Predictions of a model fitted to DFT for real and hypothetical materials (not calculations)

Formula & Case & Method & Remark & Result \\
\hline
cubic thulium oxide & Tm vacancy (Va_Tm) diffusion, ion charge: 3, path: the easiest & ML-HSE06 on a learned potential's paths & - & migration energy 2.6 eV \\
monolayer BiOI on a Fe(100) electrode & - & ML-r2SCAN+rVV10 with HSE06 band edges & this method failed a lab check & n-SBH -0.7 eV \\